Surrogate-model predictions

compound & symmetry & case & method & remark & result \\
\hline
gallium mononitride & - & F_i-Ga_i & estimated HSE06 hybrid DFT & shallow levels aren't counted & transition level (0/2+) below E_c 0.63 eV \\
cuprite (red copper oxide) & - & Sc_Cu-C_i & estimated HSE06 hybrid DFT & shallow levels aren't counted & donor level (0/+) below E_c 1.49 eV \\
alpha-aluminum(III) oxide & #167 & Cr_i-Na_i & estimated HSE06 hybrid DFT & shallow levels aren't counted & acceptor level (-/0) above E_v 7.69 eV \\
C-type yttrium sesquioxide & - & H_i-Mn_i & ML-HSE06 hybrid DFT & - & binding energy E_b (H_i^- + Mn_i^+ -> (H_i–Mn_i)^0, positive means attraction) 0.82 eV \\